# ML estimates

SrAuO2 (space group C2/m) by ML-r2SCAN -> ΔHf -1.6 eV per atom